Properties predicted by machine learning for possibly hypothetical materials.

Calculations on iron incorporated on the titanium sublattice (FeTi) in Ga4TiO8 (C2/m) with ML-HSE (remark: further charges may be stable) yield a transition level above valence band (0/-1) of 1.33 eV. Calculations on potassium incorporated on the barium sublattice (KBa) in Ba3TiS5 (I4/mcm) with ML-r²SCAN+rVV10 with HSE06 band edges (remark: further charges may be stable) yield a transition level above valence band (0/-1) of 0.27 eV.